Estimated by a model fitted to DFT

Q: What does ML-HSE06 give for F substituting for As in the first coordination shell of substitutional Fe on the Al site in cubic AlAs?
A: The fixed-charge binding energy for F_As(+1) + Fe_Al(-1) → F_As–Fe_Al(0) is 1.1 eV.

Q: What does surrogate HSE06 give for Zn occupying one Si site directly beside Al at a site normally held by Si in α-quartz SiO2?
A: The binding energy of the pair in charge state 0 is 1.19 eV.

Q: What does ML-estimated HSE06 give for interstitial Cd [+2] in 3C-SiC?
A: The migration barrier is 2.06 eV.

Q: What does ML-predicted HSE06 give for the Mn_Al-Sn_Al pair in wurtzite AlN in P63mc (remark: shallow levels aren't counted)?
A: The transition level below conduction band (+3/+2) is 5.52 eV.

Q: What does ML-r2SCAN give for interstitial Te atoms in charge state 0 in zinc-blende GaP?
A: The migration barrier is 0.97 eV.

Q: What does estimated HSE06 give for a single Ti atom replacing Ga directly beside substitutional C on the Ga site in wurtzite GaN (remark: shallow levels aren't counted)?
A: The thermodynamic charge transition level (+2/+1) from the valence band is 2.43 eV.

Q: What does ML-estimated HSE06 give for the nearest-neighbour pair of one Fe atom in place of a host Ge atom and Si on the Ge sublattice in argutite (GeO2)?
A: The binding energy (positive if they attract) (Fe_Ge(+1) + Si_Ge(0) → Fe_Ge–Si_Ge(+1)) is 0.18 eV.

Q: What does ML-HSE06 give for an extra, interstitial chromium atom next to an extra, interstitial nitrogen atom in ferroelectric orthorhombic HfO2 (remark: shallow levels aren't counted)?
A: The -2/-3 thermodynamic level (from VBM) is 5.45 eV.

Task: estimate the ML-estimated r2SCAN result for the Sr_Zn-V_Zn pair with charge -2 in zinc-blende ZnTe.
Answer: activation energy for migration 1.67 eV

Task: estimate the ML-predicted HSE06 result for a complex of a Ca atom occupying an In site and a vacant P site in ZB InP (remark: shallow levels aren't counted).
Answer: +2/0 level relative to the VBM 0.46 eV

Task: estimate the ML-HSE06 result for a Be_Si substitution paired with phosphorus at a silicon site in β-Si3N4 in P63/m.
Answer: association energy for Be_Si(-2) + P_Si(+1) → Be_Si–P_Si(-1) 1.48 eV

Task: estimate the surrogate r2SCAN result for Ge migration by the interstitial mechanism in CaF2 in Fm-3m (fluorite-type, charge +2).
Answer: migration barrier 1.86 eV

Q: What does estimated HSE06 give for Br(Si) diffusing via V(Si), q = +1 in Si in Fd-3m (diamond-cubic)?
A: The energy barrier for diffusion (excluding formation) is 1.75 eV.

Q: What does ML-HSE06 give for the +3 state of Bi atom at an interstitial site in Al2O3 in C2/m (θ-phase)?
A: The migration barrier is 1.59 eV.

Q: What does estimated HSE06 give for the 1NN complex of the Sr-on-Mo substitution with Ga substituting for Mo in molybdenite (MoS2) in P63/mmc (remark: shallow levels aren't counted)?
A: The thermodynamic charge transition level (0/-1) from the valence band is 0.29 eV.

Task: estimate the ML-estimated HSE06 result for an extra Fe atom between lattice sites and Cu at an interstitial site side by side in diamond.
Answer: binding energy at E_F = the conduction band's bottom 1.54 eV

Q: What does ML-predicted HSE06 give for a vacancy on the Mg sublattice in the first coordination shell of the Cl_O substitutional defect in rock-salt MgO?
A: The binding energy of the neutral pair is 7.64 eV.

Q: What does estimated HSE06 give for In on La's site next to a vacancy of O in A-type La2O3?
A: The binding energy (positive if they attract) (between neutral defects) is 0.77 eV.

Q: What does ML-predicted HSE06 give for Ag on Al's site next to interstitial Cl in rhombohedral LaAlO3?
A: The pair binding energy at total charge +2 is 0.8 eV.

Q: What does ML-estimated HSE06 give for the Be_Ga substitutional defect directly beside the Na_Ga substitutional defect in β-Ga2O3 in C2/m?
A: The binding energy of the pair in charge state +1 is 1.24 eV.